Estimates, from a fitted model

For each compound: ML-estimated workfunction [electronvolts]; ML-estimated Debye temperature [K]
H₁₈As₂C₆BrN: 4.88 241
Ga₄O₁₆Sr₄W₃: 3.47 402
Bi₀.₉₄O₀.₀₆: 4.34 117
Na₆P₄Pb₃Se₁₆: 4.88 166
Ca₃Hg: 2.82 188
ClInO: 5.36 242
OPbRu₃: 4.35 283
B₂Pd: 4.89 489
V₀.₀₁Al₀.₉₉: 4.22 433